{"compound": "lutetium monosilicide/H-terminated diamond (001) Schottky contact", "method": "ML-r2SCAN with HSE06 band edges", "remark": "this method failed a lab check", "electron barrier [eV]": 4.20}
{"compound": "Ba3HfSe5", "space_group": "P-1", "method": "ML-r2SCAN+rVV10", "predicted band gap [eV]": 1.46}
{"compound": "Sr4Ca2La2Te3O14", "space_group": "P21", "system": "at 300 K", "method": "ML-r²SCAN", "isotopically pure lattice thermal conductivity [W/(m K)]": 1.26}
{"compound": "Zr0.65Al0.14Hf0.12Ca0.09OxNy glass (N/(N+O) = 0.32)", "method": "ML-r2SCAN+rVV10", "remark": "a learned potential made the glass", "Young's modulus [GPa]": 142}
{"compound": "HfSCl", "space_group": "F-43m", "method": "ML-r²SCAN", "predicted band gap [eV]": 0.00}
{"compound": "SrPd(PO4)2", "space_group": "Cc", "method": "ML-r²SCAN", "mean linear thermal expansion at 300 K [ppm/K]": 7.9}
{"compound": "IrSb on amorphous SiO2", "method": "ML-r²SCAN", "remark": "a learned potential made the glass; this method failed a lab check", "effective work function [eV]": 4.46}
{"compound": "Zn0.35Ti0.34Al0.31O1.495 glass", "method": "ML-r2SCAN+rVV10", "remark": "a learned potential made the glass", "formation energy [eV/atom]": -2.79}
{"compound": "amorphous Si90Ta5La5 oxynitride with 40% N", "method": "ML-HSE", "remark": "a learned potential made the glass", "predicted gap with tail states [eV]": 3.78}
{"compound": "Rh3Ag3Na2O16", "space_group": "P3", "method": "ML-r2SCAN, quasi-harmonic to first order", "mean linear thermal expansion at 300 K by r2SCAN [10⁻⁶/K]": 14.2}
{"compound": "GaHgCl4", "space_group": "P-1", "method": "ML-r2SCAN+rVV10", "formation energy [eV/atom]": -1.15}
{"compound": "amorphous Ti85B15 oxide", "method": "ML-r²SCAN", "remark": "a learned potential made the glass", "static dielectric constant": 26.0}
{"compound": "rhombohedral alumina (01-12)/magnesium oxide (100) heterostructure", "method": "ML-r2SCAN+rVV10 with HSE06 band edges", "valence offset (film less substrate) [eV]": -0.21}
{"compound": "WCsOF6", "space_group": "Cm", "method": "ML-r2SCAN+rVV10", "electron effective mass [m_e]": 30}
{"compound": "hafnium oxide covered by crystalline RuW", "method": "ML-r²SCAN", "remark": "a learned potential made the glass", "unrelaxed work of separation [J/m²]": 2.66}
{"compound": "Hf6Si3C4", "space_group": "P63/mmc", "method": "ML-r²SCAN", "predicted band gap [eV]": 0.00}
{"compound": "Si0.49Al0.48K0.03OxNy glass (N/(N+O) = 0.12)", "method": "ML-r2SCAN+rVV10", "remark": "a learned potential made the glass", "Young's modulus [GPa]": 110}
{"compound": "CdGe4As2", "space_group": "I41/amd", "method": "ML-r²SCAN", "formation energy [eV/atom]": 0.02}
{"compound": "cesium hydride (111)/Si3Ge (112) [diamond structure (110)] heterostructure", "method": "ML-r2SCAN+rVV10 with HSE06 band edges", "valence offset (film less substrate) [eV]": -0.11}
{"compound": "praseodymium scandate (001)/copper indium diselenide (110) heterostructure", "method": "ML-r2SCAN+rVV10 with HSE06 band edges", "remark": "4f levels left out", "valence offset (film less substrate) [eV]": -2.12}
{"compound": "Ca3AsN", "space_group": "Imma", "method": "ML-r2SCAN+rVV10", "remark": "without LO-TO splitting", "highest zone-center phonon [cm-1]": 483}
{"compound": "V impurity in Al at T = 450 K", "method": "ML-r²SCAN", "free energy of segregation to grain boundaries [eV]": -0.23}
{"compound": "ZnCdS2", "space_group": "P3m1", "system": "S antisite on the Cd site, Δμ at the growth limit of lowest defect ΔH_f", "method": "ML-r2SCAN+rVV10 with HSE06 band edges", "remark": "further charges may be stable", "formation energy with Fermi level in mid gap [eV]": 1.93}
{"compound": "Ni6WTe2", "space_group": "I-4m2", "method": "ML-r²SCAN", "shear modulus [GPa]": 36.4}
{"compound": "Sn3P4", "space_group": "I-42m", "system": "temperature: 300", "method": "ML-r²SCAN", "mean lattice thermal conductivity with one isotope of each element at 300 K by the Boltzmann equation in r2SCAN [W/(m K)]": 17.0}
{"compound": "GdNaSiS4", "space_group": "P21", "method": "ML-r²SCAN", "hole mass [m_e]": 1.44}
{"compound": "TlTiZrSbSe6 (100) surface", "space_group": "P-1", "method": "ML-r²SCAN", "ionization potential [eV]": 5.06}
{"compound": "HgMg2S3", "space_group": "Cmc21", "method": "ML-HSEsol", "static dielectric constant": 8.7}
{"compound": "Sr0.41Al0.34Si0.15Ta0.1O1.47 glass", "method": "ML-HSE", "remark": "a learned potential made the glass", "predicted gap with tail states [eV]": 5.16}
{"compound": "SiO2", "space_group": "Ibam", "system": "F-on-O substitution", "method": "ML-r2SCAN+rVV10 with HSE06 band edges", "remark": "further charges may be stable", "transition level above valence band (+1/0) [eV]": 4.79}
{"compound": "Ti2In5/3C-SiC (001) Schottky contact", "method": "ML-r²SCAN", "interface energy [J/m²]": 1.92}
{"compound": "MnRu4Zr3", "space_group": "R-3m", "method": "ML-r²SCAN", "bulk modulus [GPa]": 191}